Properties predicted by machine learning for possibly hypothetical materials (not simulated directly).

When a film of tetragonal TiSb2(101) on anti-K2NiF4-type Ca4P2O(001) is calculated with ML-r2SCAN+rVV10 with HSE06 band edges (remark: this method failed a lab check), the barrier height Φ_Bn is 0.71 eV.

When trigonal lutetium silver sulfide LuAgS2 (No. 156) is calculated with ML-r2SCAN meta-GGA, the ion-clamped dielectric constant (r²SCAN) is 6.40.

When amorphous Si0.8Zr0.2O2 on Ge is calculated with ML-r2SCAN with hybrid band edges (remark: a learned potential made the glass; this method failed a lab check), the electron tunneling barrier is 3.98 eV.

When Sc0.45Al0.37Si0.18O1.59 glass is calculated with an ML model of a learned potential, the density (d) is 3.22 g/cm³.

When an isolated Cr impurity in hexagonal C (No. 194) is calculated with ML-r2SCAN+rVV10, the solution energy relative to the elemental solute is 5.00 eV.

When monoclinic Cs5Th4GaBi2P6 (No. 4) is calculated with ML-r2SCAN+rVV10 (remark: without LO-TO splitting), the highest Γ-point phonon frequency is 331 1/cm.

When orthorhombic intermetallic FeCo2Sn2 (No. 51) is calculated with ML-DFT (PBEsol), the electron-phonon resistivity at 300 K is 32.6 μΩ cm.

When the orthorhombic BaSb2S4 (100) surface (No. 62) is calculated with ML-r2SCAN meta-GGA, the ionisation energy is 4.91 eV.